{"formula": "amorphous Ti0.11As0.09Te0.8", "xc": "ML-r2SCAN+rVV10", "remark": "a learned potential made the glass", "Young's modulus (Y) [GPa]": 21.0}
{"formula": "NiTiO3 (10-11) [R-3] covered by Ta (100) [Im-3m]", "xc": "ML-r2SCAN+rVV10 with HSE06 band edges", "remark": "this method failed a lab check", "E_c − E_F at the interface [eV]": 0.92}
{"formula": "monoclinic Ho2Mo2C3", "sg": "C2/m", "xc": "ML-r2SCAN, quasi-harmonic to first order", "direction-averaged linear expansion coefficient α_L(300 K) computed with the r2SCAN functional [10⁻⁶/K]": 5.7}
{"formula": "AuIn2 (111)/single-layer MoS2 contact", "xc": "ML-r2SCAN+rVV10 with HSE06 band edges", "remark": "this method failed a lab check", "E_c − E_F at the interface [eV]": 0.42}
{"formula": "triclinic SrCa3Cu2O6", "sg": "P1", "xc": "ML-HSE06", "predicted bandgap energy [eV]": 3.14}
{"formula": "tetragonal CsAgCdTe2", "sg": "I-4m2", "xc": "ML-r2SCAN+rVV10", "directionally averaged lattice thermal conductivity κ_l at 300 K for a monoisotopic composition (Peierls–Boltzmann equation, r2SCAN) [W/m·K]": 0.52}
{"formula": "Ga2SiSe", "sg": "I-42d", "case": "Se on Si's site", "xc": "ML-HSE06", "remark": "further charges may be stable", "donor level (+/0) above E_v [eV]": 1.49}
{"formula": "CdSe/In0.0625Al0.9375As on InP(001)", "xc": "ML-HSE06+SOC", "remark": "this method failed a lab check", "valence band lineup (CdSe measured from In0.0625Al0.9375As) [eV]": -0.45}
{"formula": "Sc5Te4S", "sg": "C2/m", "case": "(11-2) surface", "xc": "ML-r²SCAN", "E_surf [J/m2]": 0.43}
{"formula": "LaCuS2", "sg": "P21/c", "case": "Tb on La's site, in the growth that favours it most", "xc": "ML-r2SCAN with HSE06 band edges", "remark": "further charges may be stable", "defect formation energy E^f for a mid-gap Fermi level [eV]": 0.17}
{"formula": "amorphous Si0.67Al0.21P0.12O1.955", "xc": "ML-r2SCAN with HSE06's shift", "remark": "a learned potential made the glass; this method failed a lab check", "predicted optical gap E_opt from Tauc extrapolation [eV]": 7.17}
{"formula": "tetragonal Cu2CdSn", "sg": "P4/n", "xc": "ML-r²SCAN", "formation enthalpy [eV/atom]": 0.07}
{"formula": "cubic Ba2PtTiO6", "sg": "Fm-3m", "case": "K substitutional on Ba (K_Ba)", "xc": "an ML model of the study of a defect (r2SCAN+rVV10, against HSE06's band edges, with one trapped carrier's self-interaction removed)", "remark": "further charges may be stable", "defect formation energy at mid-gap under the most favorable growth conditions [eV]": 0.24}
{"formula": "amorphous Nb0.6Hf0.4O2.3 on InGaP2", "xc": "ML-r2SCAN with hybrid band edges", "remark": "a learned potential made the glass; this method failed a lab check", "conduction-band offset ΔE_c (barrier for electrons) [eV]": 0.91}
{"formula": "(010)-oriented orthorhombic Mg2Sc2O5 surface", "sg": "Cmcm", "case": "from the bulk band edges", "xc": "ML-r²SCAN", "IP [eV]": 6.62}
{"formula": "(010)-oriented orthorhombic V3In3Te8Se4 surface", "sg": "Fmm2", "case": "from the bulk band edges", "xc": "ML-r²SCAN", "IP [eV]": 5.36}
{"formula": "(01-18)-oriented rhombohedral ordered Hf0.75Zr0.25C surface", "sg": "R-3m", "xc": "ML-r²SCAN", "work function [eV]": 4.12}
{"formula": "In0.375Ga0.625As0.5Sb0.5/AlSb on GaSb(110)", "xc": "ML-HSE06+SOC", "remark": "this method failed a lab check", "conduction band lineup (AlSb measured from In0.375Ga0.625As0.5Sb0.5) [eV]": 1.04}
{"formula": "Nb (110)/Nb-terminated 211 MAX-type Nb2AlC (0001) interface", "xc": "ML-r2SCAN+rVV10", "remark": "this method failed a lab check", "interfacial work of separation [J/m2]": 4.96}
{"formula": "KTaO3/Ba0.5Pb0.5TiO3 heterostructure on LaGaO3(001)", "xc": "an ML model of a dielectric-dependent hybrid+SOC", "remark": "this method failed a lab check", "valence band lineup (KTaO3 measured from Ba0.5Pb0.5TiO3) [eV]": -1.27}
{"formula": "Ta3Ga3Si2Ru7Rh3", "sg": "I-4m2", "xc": "ML-r²SCAN", "compression modulus [GPa]": 263}
{"formula": "amorphous Si39B28N33 at 2.117 g/cm³", "xc": "ML-r²SCAN", "remark": "a learned potential made the glass", "dielectric constant κ (static)": 11.3}
{"formula": "Ta3VC4", "sg": "R-3m", "xc": "ML-r2SCAN, quasi-harmonic to first order", "direction-averaged linear expansion coefficient α_L(300 K) computed with the r2SCAN functional [10⁻⁶/K]": 6.1}
{"formula": "rhombohedral Sc4C2Ga", "sg": "R-3m", "xc": "ML-r²SCAN", "predicted bandgap energy [eV]": 0.00}